Surrogate-model predictions

Within ML-estimated r2SCAN+rVV10, MgTi2O5 (001) on top of AlAsO4 (10-12) is found to have a work of separation of 1.46 J/m^2.
TiC (100) on top of In (101) was studied in ML-estimated r2SCAN+rVV10, where its work of separation equals 1.58 J/m^2.
Pm-3m NbIr3(100) on Cmc21 MoP2(111) was studied in ML-estimated r2SCAN+rVV10, where its work of separation equals 4.29 J/m^2.
Within ML-estimated r2SCAN+rVV10, Ho (10-10) on top of Pd2Si (11-21) is found to have a work of separation of 3.29 J/m^2.
Within ML-estimated r2SCAN+rVV10, TiN (100) on top of TaRu (101) is found to have a work of separation of 3.4 J/m^2.
Within ML-estimated r2SCAN+rVV10, rhombohedral Al2O3 (0001) on top of NaRhO2 (10-14) is found to have a work of separation of 1.46 J/m^2.
Within ML-estimated r2SCAN+rVV10, Ru2Si (010) on top of Ti5Si3 (10-11) is found to have a work of separation of 4.55 J/m^2.
Im-3m Mo(110) on Cmce Bi2TeO6(010) was studied in ML-estimated r2SCAN+rVV10 (remark: this method failed a lab check: work of separation), where its work of separation equals 3.51 J/m^2.